compound  space group  method  result
NiPb2F6  I4/mmm, no. 139  ML-HSE06  high-frequency dielectric constant 3.15
ZnY2SrO5  Pnma, no. 62  ML-HSE06  high-frequency dielectric constant 3.83
Au2NiCl8  P2_1/c, no. 14  ML-HSE06  high-frequency dielectric constant 3.82
BiZrSbO6  P-31c  ML-r2SCAN  high-frequency dielectric constant 4.83
Be3Zn6Ge2As4Se17  P2/m  ML-r2SCAN  ε_∞ (r2SCAN) 9.3
Ga6Mg3Ca6Si5N18  P-1, no. 2  ML-r2SCAN  high-frequency dielectric constant 4.94
ZrAs2O6F2  P-3m1, no. 164  ML-HSE06  high-frequency dielectric constant 2.79
Nb2Sn3Sr2O13  P2_1/c, no. 14  ML-r2SCAN  ε_∞ (r2SCAN) 4.05
GaK8La7O16  Cm, no. 8  ML-B3LYP  high-frequency dielectric constant 3.21
WSr3O6  Cmcm, no. 63  ML-HSE06  high-frequency dielectric constant 3.63
Cs3RuO4(OH)2·3H2O  C2/c, no. 15  ML-HSE06  high-frequency dielectric constant 2.74
Li6H5F  C2/m, no. 12  ML-HSE06, on the structure from r2SCAN  HSE06 electronic dielectric constant 2.97
Mo3AgNaO10  P4/n, no. 85  ML-HSE06  high-frequency dielectric constant 3.94
YPrO3  Pnma, no. 62  ML-HSE06  high-frequency dielectric constant 3.97
MgZnAs2O7  P-1  ML-HSE06  high-frequency dielectric constant 3.13
Ag2GeS3  P212121  ML-HSE06  high-frequency dielectric constant 6.23